- Si/GaAs0.625P0.1875Sb0.1875 heterojunction grown on Ge(110): ML-HSE06 + SOC (remark: this method failed a lab check) VBM of Si relative to GaAs0.625P0.1875Sb0.1875 -0.3 eV
- GaAs covered by a-Sn0.9Zr0.1O2: ML-r2SCAN with hybrid band edges (remark: a learned potential made the glass; this method failed a lab check) conduction-edge offset (Sn0.9Zr0.1O2 minus GaAs) -1.0 eV
- CsTiO4 (space group I41/a): ML-HSE06 hybrid DFT estimated VBM–CBM gap 3.9 eV
- phosphorus oxyfluoride (space group P21/c, #14): ML-HSE06 hybrid DFT estimated VBM–CBM gap 9.0 eV